# ML estimates for known or invented materials

According to ML-r²SCAN+rVV10, CsSnSiTe3 (P-31m) has a cohesive energy of the solid of 3.26 eV/atom.
At the ML-r²SCAN+rVV10 level, Ag₂WBr₆ (R3̄) shows a cohesive energy of the solid of 3.08 eV/atom.
At the ML-r²SCAN+rVV10 level, Ti₃Tl₂Ga₄ (P3̄m1) shows a cohesive energy of the solid of 3.72 eV/atom.
At the ML-r²SCAN+rVV10 level, ScGaS3 (Cm) shows a cohesive energy of the solid of 4.81 eV/atom.
According to ML-r2SCAN meta-GGA, YVPt₂Sn₂ (Pmn2₁) has a cohesive energy of the solid of 5.30 eV/atom.
According to ML-r2SCAN meta-GGA, ScSnF7 (Pnna) has a cohesive energy of the solid of 4.86 eV/atom.
According to ML-r²SCAN+rVV10, CuNiFeS₄ (C2/m) has a cohesive energy of the solid of 4.13 eV/atom.
At the ML-r2SCAN meta-GGA level, Cu₂GeO₅ (C2/m) shows a cohesive energy of the solid of 4.20 eV/atom.
According to ML-r2SCAN meta-GGA, Na₄La₃TiO₈ (C2/m) has a cohesive energy of the solid of 5.52 eV/atom.
At the ML-r2SCAN meta-GGA level, B₄Zn₃Al₆Si (P6₃/mmc) shows a cohesive energy of the solid of 3.94 eV/atom.
According to ML-r²SCAN+rVV10, W₃O₆(P₂O₇) (Amm2) has a cohesive energy of the solid of 6.22 eV/atom.
According to ML-r2SCAN meta-GGA, PdLi₅Zn₆ (P4/mmm) has a cohesive energy of the solid of 2.03 eV/atom.